Surrogate-model predictions for possibly hypothetical materials (not first-principles results):

When Si0.74Y0.26O1.87 glass is calculated with ML-r2SCAN with HSE06's shift (remark: a learned potential made the glass; this method failed a lab check), the index of refraction at 633 nm is 1.61.
We ran ML-r2SCAN with HSE06's shift on amorphous Fe47W28Nb25 oxide (remark: a learned potential made the glass; this method failed a lab check) and found that its index of refraction at 633 nm is 2.04.
We ran ML-r2SCAN with HSE06's shift on Al0.65Y0.24Hf0.11O1.555 glass (remark: a learned potential made the glass; this method failed a lab check) and found that its index of refraction at 633 nm is 1.81.
When amorphous Zr77Bi12Fe6Y5 oxide is calculated with ML-r2SCAN with HSE06's shift (remark: a learned potential made the glass; this method failed a lab check), the index of refraction at 633 nm is 2.21.
When Zn0.47Sn0.38Ga0.08In0.07O1.455 glass is calculated with ML-r2SCAN with HSE06's shift (remark: a learned potential made the glass; this method failed a lab check), the index of refraction at 633 nm is 2.06.
When amorphous Si33N33C16H18 at 2.019 g/cm³ is calculated with ML-r2SCAN with HSE06's shift (remark: a learned potential made the glass; this method failed a lab check), the index of refraction at 633 nm is 1.95.
We ran ML-r2SCAN with HSE06's shift on Si0.66Zr0.34O2 glass (remark: a learned potential made the glass; this method failed a lab check) and found that its index of refraction at 633 nm is 1.68.
When HfBOxNy glass (Hf:B = 72:28, O:N = 50:50) is calculated with ML-r2SCAN with HSE06's shift (remark: a learned potential made the glass; this method failed a lab check), the index of refraction at 633 nm is 2.33.
When amorphous N63Y19Ti10Mg8 oxide is calculated with ML-r2SCAN with HSE06's shift (remark: a learned potential made the glass; this method failed a lab check), the index of refraction at 633 nm is 1.83.
When amorphous La42Nb33Mo19Hf6 oxide is calculated with ML-r2SCAN with HSE06's shift (remark: a learned potential made the glass; this method failed a lab check), the index of refraction at 633 nm is 2.06.
When amorphous Sn43In22Zn18Ga17 oxide is calculated with ML-r2SCAN with HSE06's shift (remark: a learned potential made the glass; this method failed a lab check), the index of refraction at 633 nm is 2.06.
We ran ML-r2SCAN with HSE06's shift on amorphous Zr42La26As22Ba10 oxide (remark: a learned potential made the glass; this method failed a lab check) and found that its index of refraction at 633 nm is 2.00.
When Si0.59Ge0.32Nb0.09O2.045 glass is calculated with ML-r2SCAN with HSE06's shift (remark: a learned potential made the glass; this method failed a lab check), the index of refraction at 633 nm is 1.56.
When In0.76Sn0.16Ga0.04Zn0.04O1.56 glass is calculated with ML-r2SCAN with HSE06's shift (remark: a learned potential made the glass; this method failed a lab check), the index of refraction at 633 nm is 2.13.
When SiZrOxNy glass (Si:Zr = 95:5, O:N = 82:18) is calculated with ML-r2SCAN with HSE06's shift (remark: a learned potential made the glass; this method failed a lab check), the index of refraction at 633 nm is 1.60.
We ran ML-r2SCAN with HSE06's shift on Sn0.78Hf0.13In0.09O1.955 glass (remark: a learned potential made the glass; this method failed a lab check) and found that its index of refraction at 633 nm is 2.07.
When amorphous Hf36Al30Ti20Sr14 oxide is calculated with ML-r2SCAN with HSE06's shift (remark: a learned potential made the glass; this method failed a lab check), the index of refraction at 633 nm is 1.97.
When amorphous Te78B15Ti7 oxide is calculated with ML-r2SCAN with HSE06's shift (remark: a learned potential made the glass; this method failed a lab check), the index of refraction at 633 nm is 2.13.
We ran ML-r2SCAN with HSE06's shift on Si0.57Ba0.26Al0.17O1.655 glass (remark: a learned potential made the glass; this method failed a lab check) and found that its index of refraction at 633 nm is 1.59.
When amorphous Zr36Hf32Ti32 oxide is calculated with ML-r2SCAN with HSE06's shift (remark: a learned potential made the glass; this method failed a lab check), the index of refraction at 633 nm is 2.22.
When Al0.48Si0.44P0.08O1.8 glass is calculated with ML-r2SCAN with HSE06's shift (remark: a learned potential made the glass; this method failed a lab check), the index of refraction at 633 nm is 1.54.
When amorphous Si56B36H8 at 2.221 g/cm³ is calculated with ML-r2SCAN with HSE06's shift (remark: a learned potential made the glass; this method failed a lab check), the index of refraction at 633 nm is 3.7.
We ran ML-r2SCAN with HSE06's shift on amorphous Mo48H25B15N12 at 2.918 g/cm³ (remark: a learned potential made the glass; this method failed a lab check) and found that its index of refraction at 633 nm is 2.8.
When Al0.5Lu0.33Si0.17O1.585 glass is calculated with ML-r2SCAN with HSE06's shift (remark: a learned potential made the glass; this method failed a lab check), the index of refraction at 633 nm is 1.74.
We ran ML-r2SCAN with HSE06's shift on Bi0.64B0.27La0.09O1.5 glass (remark: a learned potential made the glass; this method failed a lab check) and found that its index of refraction at 633 nm is 2.22.
We ran ML-r2SCAN with HSE06's shift on Al0.64Sc0.36O1.5 glass (remark: a learned potential made the glass; this method failed a lab check) and found that its index of refraction at 633 nm is 1.84.
We ran ML-r2SCAN with HSE06's shift on Te0.37B0.33Hf0.3O1.835 glass (remark: a learned potential made the glass; this method failed a lab check) and found that its index of refraction at 633 nm is 1.94.
We ran ML-r2SCAN with HSE06's shift on HfYOxNy glass (Hf:Y = 70:30, O:N = 53:47) (remark: a learned potential made the glass; this method failed a lab check) and found that its index of refraction at 633 nm is 2.39.
When Ta0.42Sc0.31Si0.27O2.055 glass is calculated with ML-r2SCAN with HSE06's shift (remark: a learned potential made the glass; this method failed a lab check), the index of refraction at 633 nm is 1.93.
We ran ML-r2SCAN with HSE06's shift on Al0.59Li0.22Ti0.19O1.375 glass (remark: a learned potential made the glass; this method failed a lab check) and found that its index of refraction at 633 nm is 1.81.
When Al0.32Ti0.27Hf0.24Zr0.17O1.84 glass is calculated with ML-r2SCAN with HSE06's shift (remark: a learned potential made the glass; this method failed a lab check), the index of refraction at 633 nm is 2.08.
When SrYZrOxNy glass (Sr:Y:Zr = 42:30:28, O:N = 35:65) is calculated with ML-r2SCAN with HSE06's shift (remark: a learned potential made the glass; this method failed a lab check), the index of refraction at 633 nm is 2.32.